ML-DFT-r2SCAN gives Mo5CoPd4 (space group P4/mmm) a predicted band gap with SOC of 0.00 eV. ML-DFT-HSE06 predicts that monoclinic cesium aluminum oxide (CsAl9O14) (space group P21/c) has a predicted band gap with SOC of 6.36 eV. ML-DFT-r2SCAN gives ThY2Au3 (space group P4/mmm) a predicted band gap with SOC of 0.00 eV. ML-r²SCAN+rVV10 predicts that monoclinic silver tin telluride (Ag2SnTe3) (space group Cc) has a predicted band gap with SOC of 0.01 eV. ML-DFT-r2SCAN gives rhombohedral Sc16SbAs3Au3S9 (space group R-3m) a predicted band gap with SOC of 0.00 eV. ML-DFT-HSE06 gives trigonal K3NaSb2AuCl15 (space group P-3m1) a predicted band gap with SOC of 1.36 eV. ML-DFT-r2SCAN predicts that monoclinic Pb5Co(SeTe3)4Cl4 (space group C2/c) has a predicted band gap with SOC of 0.48 eV. ML-DFT-r2SCAN gives Ga6FeCu3Ir3Pt3 (space group P4mm) a predicted band gap with SOC of 0.00 eV.